Machine-learning estimates, not calculations

{"formula": "HfO2", "sg": "Pca21", "case": "single Be atom replacing Hf as a nearest neighbour of one H atom in an interstitial position", "xc": "estimated HSE06", "binding energy (positive if they attract) (Be_Hf(-2) + H_i(-1) → Be_Hf–H_i(-3)) [eV]": 0.17}